Within ML-r2SCAN, orthorhombic BaB₄O₇ (Pmn2₁) is found to have an arithmetic mean of the phonon frequencies of 636 cm^-1.

tetragonal MgPdNb₆ (P4/mmm) was studied in ML-r2SCAN, where its minimum unscreened plasma energy over polarizations equals 3.72 eV.

Within ML-r2SCAN, rhombohedral Cs₂Cu₃SnF₁₂ (R3̄m) is found to have a single-crystal elastic constant C12 of 29 GPa.

monoclinic K₂BeSi₃O₈ (P2₁) was studied in ML-HSE06, where its cell volume per atom equals 13.7 A^3/atom.

rhombohedral Ba₃AlIn₂Co₃Ru₄ (R3m) was studied in ML-r2SCAN, where its DOS at the Fermi level equals 0.581 per eV per atom.

Sr3Si4P6 (P-1) was studied in ML-HSE06, where its mass density equals 3.12 g/cm3.

Within ML-r2SCAN+rVV10, orthorhombic SrYAgSe₃ (Pnma) is found to have a largest phonon DOS gap of 0 cm^-1.

Within ML-r2SCAN+rVV10, orthorhombic Y₆As₃Pb₆Se₁₁S (C222) is found to have a bulk resistivity times mean free path along the axis where the product is largest of 199 ×10⁻¹⁶ Ω m².